Estimates, from a fitted model

It is known that Rb3AsS4 (Pnma) has an ML-estimated average atomic volume of 30.3 Å³ per atom.

Here, NbFeRh has an ML-estimated shear modulus of 104 GPa.

Table 1. Selected properties of Ho3Al5O12. ML-estimated fundamental band gap: 7.0 eV

TmAgAs2 has an ML-estimated Debye temperature θ_D that is 170 kelvin.

Summary
Na2CdSiS3.2O0.8
ML-estimated energy gap: 3.36 electron volts

Actually the ML-estimated band gap of CuCd2VTe4 is 0.91 eV.

The material of interest, NdCu2In2 (P4/nmm), has an ML-estimated unit-cell parameter a of 0.4058 nm.

Near room temperature, the ML-estimated lattice constant c of Cr3FeNi2O8 (R-3m) is 19.11 Å.

The ML-estimated bandgap of Zn0.84Be0.04Mg0.12Se0.9S0.1 is close to 2.80 electron-volts.

One useful number: ZnAsSe3 has an ML-estimated forbidden gap of 2.0 electron volts.

Furthermore, La9TaAl3InO22 exhibits an ML-estimated ΔH_f of -3.58 eV/atom.

Hint: BaNd has an ML-estimated temperature of fusion of 1102 K.

For InAs0.93Bi0.07, the room-temperature ML-estimated band gap is 0.46 eV.

It is known that Ca3.5Sm0.5Bi3 has an ML-estimated band gap E_g of 0.33 eV.

The ML-estimated bulk modulus of Ga3PbC is 80 GPa.

The ML-estimated bulk modulus K of LiAlS2 is generally given as 51 gigapascals.